We used a machine-learned model to estimate what the named method would give for every value below; these are not calculations or measurements. Some random noise has been added.

Checked the ML-predicted HSE06 stepwise interstitial binding energy for silicon containing a single Li interstitial attached to the vacancy-dopant cluster Al2V (remark: all defects neutral) and got 1.08 eV.
The ML-predicted r2SCAN data give the segregation energy (final minus initial energy as the dopant leaves the semiconductor interior for the best interface site) for the H_i defect where amorphous Sc2O3 meets Si3Ge(001) (remark: an idealized interface; a learned potential made the glass) as -1.05 eV.
Density functional theory with ML-predicted r2SCAN puts the work of separation (relaxed separated slabs minus the joined interface, per unit area, with the impurity on its preferred side) for Ru(0001) on baddeleyite-type ZrO2(-111) with 2.3e14 Zr atoms per square centimetre trapped beneath the film (remark: not checked against measurements) at 1.23 J/m2.
The binding energy that ML-predicted HSE06 assigns to SiC (F-43m) containing the Mo interstitial and the B interstitial as nearest neighbours (remark: all defects neutral) is about 2.3 eV.
For the interface between Cu(111) and baddeleyite-type HfO2(111) containing 0.22 ML of Cl (remark: not checked against measurements), we find the ML-predicted r2SCAN work of separation (relaxed, with the impurity staying on whichever surface gives the lower energy) to be 0.31 J/m2.
The ML-predicted HSE06 prediction for the pair dissociation energy (energy needed to split the neutral pair into isolated neutral defects) of Se at a site normally held by Si and an interstitial Pt atom on neighbouring sites in silicon is 1.2 eV.
The segregation energy (dopant energy at the best interface site minus that inside the semiconductor) that ML-predicted r2SCAN assigns to one vanadium atom in an interstitial position at the interface of PdSi on SiGe(110) (remark: an idealized interface) is about -2.0 eV.
When a single Ag interstitial paired with Mn substituting for Hf at nearest-neighbour distance in HfO2 (P21/c) is treated with ML-predicted HSE06, the neutral-pair binding energy (positive when the pair is more stable than its separate neutral parts) is about 5.2 eV.
